Q: What does ML-r2SCAN give for Na$_{14}$Gd$_{4}$Mo$_{7}$O$_{33}$ (P6$_{3}$/m)?
A: The m$_{e}$* is 10.4 m₀.